HoN(100) (Fm-3m) covered by LiPb(11-20) (R-3m)
functional: ML-r²SCAN+rVV10 with HSE06 band edges
remark: this method failed a lab check; 4f levels left out
n-type Schottky barrier: -0.22 eV